A machine-learned model estimated all of the following values to approximate the stated functional; they are not calculations or measurements. Some random noise has been added.

Checked the ML-estimated hybrid DFT (HSE06) incremental binding energy (separate cluster and interstitial minus the combined complex, all neutral) for the complex formed when interstitial fluorine joins a dopant-vacancy complex of composition Sb4V in α-germanium and got 0.7 eV.
For the Ru_i defect trapped by the vacancy-centred Ga4V cluster in germanium (Ge) (remark: all defects neutral), the ML-estimated hybrid DFT (HSE06) interstitial-to-cluster binding energy is 2.6 eV.
Checked the ML-estimated hybrid DFT (HSE06) E_bind for neutral defects (energy cost of separating the pair) for O at an interstitial site paired with H incorporated on the Ge sublattice (O_{i}–H_{Ge}) in zinc-blende SiGe (ordered alloy) and got about 2.4 eV.
At the ML-estimated hybrid DFT (HSE06) level, the association energy (neutral pair from neutral constituents, energy cost of separating the pair) for the Pt-Cd pair (Pt(i)–Cd(Ge)) in zinc-blende SiGe (an ordered alloy) is 1.82 eV.
For the complex formed when chlorine at an interstitial site joins a vacancy decorated with two Te on adjacent substitutional sites in diamond cubic Si (Fd-3m), the interstitial trapping energy (energy before capture minus energy after, neutral charge states throughout) expected from ML-estimated hybrid DFT (HSE06) is 3.12 eV.
ML-estimated hybrid DFT (HSE06) | a Te substitutional paired with a Ti substitutional in diamond-cubic germanium | E_bind for neutral pair from neutral constituents (energy released on pairing) | 1.2 eV
In ML-estimated hybrid DFT (HSE06), the binding energy of the complex (> 0 is attractive) for neutral defects associated with La substituting for Si adjacent to an interstitial Sc atom (La_{Si}–Sc_{i}) in zinc-blende SiGe (ordered arrangement of the alloy atoms) is 2.51 eV.
The ML-estimated hybrid DFT (HSE06) result for the association energy (isolated defects minus complex) for neutral defects of the lithium–titanium complex (Li(Ge)–Ti(Ge)) in diamond-cubic Ge is 1.8 eV.
The ML-estimated hybrid DFT (HSE06) number for the association energy for neutral defects (energy released on pairing) of a complex of interstitial Ru and a substitutional H impurity in α-Ge is 2.1 eV.
Result for the chromium interstitial held at a dopant-vacancy complex of composition Te4V in diamond-cubic Ge (Fd-3m), ML-estimated hybrid DFT (HSE06) level, attachment energy (one extra neutral interstitial joining a neutral cluster, positive if bound): 1.2 eV.
